Values estimated by a neural network for materials that may not exist (not first-principles results).

ML-DFT-r2SCAN run on La15V2As3W4 (P63mc) finished: E_form = -0.30 eV per atom
ML-DFT-r2SCAN run on ScBC2Se (R-3m) finished: E_form = -0.73 eV per atom